Estimates, from a fitted model

compound | ML-estimated room-temperature thermal conductivity [W m⁻¹ K⁻¹]
Sc4Ca2Cd2GeS12: 1.6
CsLi<sub>2</sub>I<sub>3</sub>: 0.58
Zr<sub>0.85</sub>Si<sub>0.15</sub>Se<sub>0.9</sub>: 3.3
Os<sub>3</sub>C<sub>12</sub>Br<sub>2</sub>O<sub>12</sub>: 4.4
AuLaTe<sub>1.8</sub>Se<sub>0.2</sub>: 0.60
KAsCuO<sub>4</sub>: 2.8
VPS<sub>5</sub>: 2.5
GeBi<sub>4</sub>S<sub>7</sub>: 0.72
P0.5N1.5C0.86 (P-31m): 15
Y3Co5O12: 7.7
ZrMn6As6: 3.4
GaBiBr<sub>6</sub>: 0.47
Li<sub>0.76</sub>Ag<sub>0.24</sub>GaSe<sub>2</sub>: 1.7
Nd2HfSc2TiO10: 1.7
HfNi0.328C0.492: 15
Li<sub>2</sub>SnO<sub>2</sub>: 3.5